Machine-learning estimates, not calculations

* Cd(0001) deposited on baryte-type BaSO₄(100): estimated r2SCAN+rVV10 (remark: this method failed a lab check: a work of adhesion's change between two substrates) separation work 0.36 J m-2
* Fm-3m Pt(100) on Pm-3m NdCd(111): estimated r2SCAN+rVV10 ideal work of separation (W_sep) 4.46 J m-2
* cubic HfW₂(100)/D022 NbGa₃(001) interface: estimated r2SCAN+rVV10 ideal work of separation (W_sep) 4.88 J m-2
* Fd-3m LaPt2(110) on F-43m InSb(110): estimated r2SCAN+rVV10 (remark: this method failed a lab check: work of separation) ideal work of separation (W_sep) 1.78 J m-2
* Pm-3m LaCd(110) on Fm-3m CoSi2(110): estimated r2SCAN+rVV10 ideal work of separation (W_sep) 3.22 J m-2
* Fm-3m ScS(100) on Fm-3m LaMg3(110): estimated r2SCAN+rVV10 ideal work of separation (W_sep) 1 J m-2
* P6/mmm MgB2(10-11) on Fm-3m NbC(100): estimated r2SCAN+rVV10 ideal work of separation (W_sep) 2.11 J m-2
* Pm-3m AuZn(100) on P4/nmm PrOBr(001): estimated r2SCAN+rVV10 (remark: this method failed a lab check: work of separation) ideal work of separation (W_sep) 0.35 J m-2
* 413 MAX phase AlTi₄N₃(0001)/cubic ThN(111) interface: estimated r2SCAN+rVV10 ideal work of separation (W_sep) 3.78 J m-2
* Y(0001) on Sc-ended ScB2(0001) (aluminium diboride structure): estimated r2SCAN+rVV10 (remark: this method has passed no lab check, and failed one on pairs that react) separation work 2.37 J m-2
* trigonal TiSe₂(0001)/orthorhombic SrSn(001) interface: estimated r2SCAN+rVV10 ideal work of separation (W_sep) 0.85 J m-2
* Pnnm CrB4(101) on Fm-3m Au(100): estimated r2SCAN+rVV10 ideal work of separation (W_sep) 2.86 J m-2
* CaCu5-type ThIr₅(101̄0)/hexagonal Ho(0001) interface: estimated r2SCAN+rVV10 ideal work of separation (W_sep) 4.49 J m-2
* Fd-3m PrPt2(100) on Cmc21 Rb2Se3(010): estimated r2SCAN+rVV10 (remark: this method failed a lab check: work of separation) ideal work of separation (W_sep) 1.73 J m-2
* monoclinic CuAl(112̄)/rhombohedral B₆As(101̄1) interface: estimated r2SCAN+rVV10 (remark: this method failed a lab check: work of separation) ideal work of separation (W_sep) 2.25 J m-2
* Fm-3m CoSi2(111) on Cmcm Al2TiO5(010): estimated r2SCAN+rVV10 (remark: this method failed a lab check: work of separation) ideal work of separation (W_sep) 1.15 J m-2
* orthorhombic CrB(010)/orthorhombic Al₄CO₄(010) interface: estimated r2SCAN+rVV10 (remark: this method failed a lab check: work of separation) ideal work of separation (W_sep) 1.48 J m-2
* TiSi2-type RuAl₂(111)/trigonal BaMg₂Sb₂(101̄1) interface: estimated r2SCAN+rVV10 ideal work of separation (W_sep) 1.44 J m-2
* hexagonal V₂AlC(0001)/delafossite PtCoO₂(0001) interface: estimated r2SCAN+rVV10 ideal work of separation (W_sep) 8.42 J m-2
* P-6m2 TaN(10-10) on P4mm PbTiO3(210): estimated r2SCAN+rVV10 (remark: this method failed a lab check: work of separation) ideal work of separation (W_sep) 1.4 J m-2
* cubic V₃Sb(111)/cubic LaB₆(111) interface: estimated r2SCAN+rVV10 ideal work of separation (W_sep) 3 J m-2
* cubic NdSe(100)/tetragonal Zr₂Ni(101) interface: estimated r2SCAN+rVV10 ideal work of separation (W_sep) 1.9 J m-2
* F-43m TiNiSn(100) on Pnma SrZrO3(010): estimated r2SCAN+rVV10 ideal work of separation (W_sep) 1.57 J m-2
* Fm-3m TaN(100) on P63/mmc LiO(0001): estimated r2SCAN+rVV10 (remark: this method failed a lab check: work of separation) ideal work of separation (W_sep) 2.06 J m-2